According to ML-r2SCAN+U, GaHfBO5 in P2/c has a bulk modulus B of 209 GPa.